A fitted model's guesses for known or invented materials (not simulated directly):

We ran an ML model of the study of a defect (r²SCAN, against HSE06's band edges, with one trapped carrier's self-interaction removed) on sulfur-site chlorine (Cl_S) in CuRhZrS₄ (#91) (remark: further charges may be stable) and found that its defect formation energy for a midgap Fermi level, minimized over the allowed atomic chemical potentials is 0.38 eV.